Machine-learning estimates, not calculations

ML-predicted HSE06 gives a nearest-neighbor pair of a F atom at an interstitial site and In substituting for Zr in Hf0.5Zr0.5O2 in hafnia's polar orthorhombic form, with Hf and Zr in alternate (001) planes a binding energy with the Fermi level at the conduction band's bottom of 0.05 eV. estimated HSE06 predicts that the 1NN complex of P on the O sublattice with Al at a site normally held by Ti in anatase TiO2 has a fixed-charge binding energy (q = +2) of 1.12 eV. surrogate HSE06 gives a complex of substitutional As on the Si sublattice and a Hf atom occupying a Si site in β-Si3N4 a complex binding energy, As_Si(+1) + Hf_Si(0) → As_Si–Hf_Si(+1) of 0.14 eV. ML-predicted HSE06 predicts that the Sc_C-Mn_i complex in diamond has a complex binding energy for total charge -1 of 1.65 eV. surrogate HSE06 predicts that B at a site normally held by Ge and the Cr_i defect side by side in zinc-blende SiGe (an ordered alloy) has a complex binding energy with E_F at the valence band's top of 0.79 eV. estimated HSE06 predicts that substitutional Y on the In site adjacent to C at a site normally held by P in zinc-blende InP in F-43m has a binding energy for C_P(-1) + Y_In(0) → C_P–Y_In(-1) of 0.08 eV. ML-predicted HSE06 gives a complex of a Lu_Al substitution and Sb substituting for Al in alpha-Al2O3 in R-3c a binding energy associated with Lu_Al(0) + Sb_Al(0) → Lu_Al–Sb_Al(0) of 0.27 eV. surrogate HSE06 gives Be at an interstitial site paired with Ni at a site normally held by Be at nearest-neighbour distance in wurtzite BeO in P63mc a binding energy in the neutral charge state of 4.01 eV. estimated HSE06 predicts that a nearest-neighbor pair of a Cu_i interstitial and Au replacing a Si atom in diamond cubic Si in Fd-3m has a binding energy (positive if they attract) (Fermi level at the valence band's top) of 0.31 eV. surrogate HSE06 predicts that As substituting for Si next to Se in place of one C atom in 4H-SiC has a fixed-charge binding energy for As_Si(+1) + Se_C(0) → As_Si–Se_C(+1) of 0.71 eV. surrogate HSE06 gives aluminum substituting for zinc paired with bromine on the sulfur site in zinc-blende ZnS in F-43m an energy released by the reaction Al_Zn(+1) + Br_S(+1) → Al_Zn–Br_S(+2) of -0.49 eV. ML-HSE06 gives Ga on the Zr sublattice as a nearest neighbour of the B-on-Zr substitution in monoclinic ZrO2 in P21/c a pair binding energy for a Fermi level at mid-gap of 0.3 eV. surrogate HSE06 predicts that a Mg_Y substitution next to W in place of one Y atom in cubic Y2O3 in Ia-3 has a binding energy (positive if they attract) (Mg_Y(-1) + W_Y(+1) → Mg_Y–W_Y(0)) of 0.46 eV. ML-HSE06 predicts that a Be atom occupying an In site next to Mg at an In site in bixbyite In2O3 has a binding energy (positive if they attract) (between neutral defects) of 0.93 eV. estimated HSE06 predicts that the Be_Ga-Ti_In complex in CuAu-I ordered InGaAs2 in P-4m2 (an ordered alloy) has a binding energy of the pair in charge state 0 of 0.23 eV. estimated HSE06 gives N at an interstitial site in the first coordination shell of the Zn vacancy in wurtzite ZnO in P63mc a binding energy of the complex formed via v_Zn(0) + N_i(+2) → v_Zn–N_i(+2) of 3.58 eV. estimated HSE06 predicts that Ca replacing a Ga atom paired with Sr replacing a Ga atom in β-Ga2O3 has a neutral-state association energy of 0.54 eV. surrogate DFT-HSE06 predicts that Li on Ge's site next to interstitial vanadium (V, which isn't a vacancy) in alpha-quartz GeO2 in P3121 has an association energy (positive = bound) for Li_{Ge}^{3-} + vanadium_{i}^{+} → (Li_{Ge}-vanadium_{i})^{2-} of 3.77 eV. ML-predicted HSE06 gives a N_i interstitial beside a vacancy on the hafnium site in monoclinic HfO2 a binding energy (positive if they attract) (v_Hf(-2) + N_i(+1) → v_Hf–N_i(-1)) of 4.72 eV. ML-HSE06 predicts that the nearest-neighbour pair of Ta on the Ga sublattice and Sb substituting for Ga in zinc-blende GaAs has a neutral binding energy of 0.22 eV. surrogate HSE06 predicts that a potassium interstitial beside a missing arsenic atom in cubic BAs in F-43m has a binding energy of the +2 complex of 0.6 eV. ML-HSE06 gives the C_Ga-Ga_i pair in hexagonal GaN a charge-neutral pair binding energy of 4.29 eV. ML-predicted HSE06 gives a nearest-neighbor pair of substitutional W on the Al sublattice and B in place of one La atom in rhombohedral LaAlO3 a binding energy with the Fermi level at the valence band's top of -0.01 eV. ML-estimated HSE06 predicts that P on Se's site next to Sc on W's site in 2H-WSe2 has an association energy for P_Se(0) + Sc_W(0) → P_Se–Sc_W(0) of 0.76 eV.